compound	space group	case	theory	result
cubic As2Sr4Te	Fd-3m, cubic	at a temperature of 300 K	ML-r2SCAN+rVV10	Wigner coherence term as a percentage of total κL 7.9
tetragonal LaZn4	I4/mmm, tetragonal	-	ML-DFT (r2SCAN)	reflectivity at 650 nm 58.8 %
tetragonal Mg3VZr12	P4/mmm, tetragonal	-	ML-DFT (r2SCAN)	real part of the relative permittivity at 633 nm -5.7
Pd(111) on TiSi2(001) (C49 structure)	-	-	ML-r2SCAN+rVV10	interfacial separation 1.72 Å
tetragonal Ga3Ir4SnY2	P-4m2, tetragonal	-	ML-DFT (r2SCAN)	CIE L* 78.2
monoclinic BaCuO2 (barium cuprate)	C2/m, monoclinic	-	ML-r2SCAN+U	phonon cut-off frequency ν_max 626 cm-1
hexagonal AlCr2	P63/mmc, hexagonal	-	ML-DFT (r2SCAN)	first moment of the normalized phonon density of states 242 cm-1
Ca9Sn3S2	P-3m1	-	ML-DFT (r2SCAN)	estimated smallest direct band-gap energy Eg,dir 0.48 eV